{"formula": "beryllium tin arsenide (Be2SnAs6)", "sg": "P2_12_12_1, #19", "case": "T = 300 K", "xc": "ML-r2SCAN", "lattice thermal conductivity without isotope scattering [W m⁻¹ K⁻¹]": 11.4}
{"formula": "ordered RbYZn4.5Cd1.5I13", "sg": "P2_12_12_1, #19", "case": "T = 300 K", "xc": "ML-r2SCAN+rVV10", "lattice thermal conductivity without isotope scattering [W m⁻¹ K⁻¹]": 0.240}
{"formula": "SbFePtO6", "sg": "P-31c", "case": "at 300 K", "xc": "ML-r2SCAN+U", "lattice thermal conductivity without isotope scattering [W m⁻¹ K⁻¹]": 15.9}
{"formula": "AsGaO3", "sg": "Cmcm, #63", "case": "T = 300 K", "xc": "ML-r2SCAN+U", "lattice thermal conductivity without isotope scattering [W m⁻¹ K⁻¹]": 7.9}
{"formula": "La3OSiSe7", "sg": "P1", "xc": "ML-r2SCAN+rVV10", "mean κ_lat at room temperature with no phonon–isotope scattering (r2SCAN phonon BTE) [W m⁻¹ K⁻¹]": 1.12}
{"formula": "monoclinic double perovskite NbO6ScSr2", "case": "T = 300 K", "xc": "ML-r2SCAN", "lattice thermal conductivity without isotope scattering [W m⁻¹ K⁻¹]": 3.19}
{"formula": "N7O4Si9", "sg": "P2_1, #4", "xc": "ML-r2SCAN", "mean κ_lat at room temperature with no phonon–isotope scattering (r2SCAN phonon BTE) [W m⁻¹ K⁻¹]": 38}
{"formula": "GaSe2", "sg": "P2/m", "case": "at 300 K", "xc": "ML-r2SCAN+rVV10", "lattice thermal conductivity without isotope scattering [W m⁻¹ K⁻¹]": 3.8}
{"formula": "Ge2KO9V3", "sg": "P6_3/mmc, #194", "case": "T = 300 K", "xc": "ML-r2SCAN+U", "lattice thermal conductivity without isotope scattering [W m⁻¹ K⁻¹]": 3.9}
{"formula": "Ga2TeS2", "sg": "C2/m", "case": "at 300 K", "xc": "ML-r2SCAN+rVV10", "lattice thermal conductivity without isotope scattering [W m⁻¹ K⁻¹]": 3.14}
{"formula": "promethium yttrium manganese oxide (PmY3MnO8)", "sg": "Cmcm, #63", "xc": "ML-r2SCAN", "mean κ_lat at room temperature with no phonon–isotope scattering (r2SCAN phonon BTE) [W m⁻¹ K⁻¹]": 5.6}
{"formula": "calcium zinc oxide (CaZn3O4)", "sg": "Pmmm, #47", "case": "T = 300 K", "xc": "ML-r2SCAN", "lattice thermal conductivity without isotope scattering [W m⁻¹ K⁻¹]": 4.3}
{"formula": "Ca3MnSb2O9", "sg": "P-3m1", "case": "at 300 K", "xc": "ML-r2SCAN+U", "lattice thermal conductivity without isotope scattering [W m⁻¹ K⁻¹]": 4.0}
{"formula": "NaCsCd2P2", "sg": "P-3m1", "case": "at 300 K", "xc": "ML-r2SCAN+rVV10", "lattice thermal conductivity without isotope scattering [W m⁻¹ K⁻¹]": 1.97}
{"formula": "NbO24P6V5", "sg": "P1, #1", "case": "T = 300 K", "xc": "ML-r2SCAN", "lattice thermal conductivity without isotope scattering [W m⁻¹ K⁻¹]": 3.9}
{"formula": "MgZrO3 (magnesium zirconate)", "sg": "R-3, #148", "case": "temperature: 300", "xc": "ML-r2SCAN", "mean κ_lat at room temperature with no phonon–isotope scattering (r2SCAN phonon BTE) [W m⁻¹ K⁻¹]": 8.6}